# Properties predicted by machine learning for possibly hypothetical materials

[ML-r²SCAN] KScSiO4 in Pnma: volume = 12.8 Å3/atom
[ML-r²SCAN] Pt8Cu2Sn in C2/m: ε″ (interband, 1.5 eV) = 39.8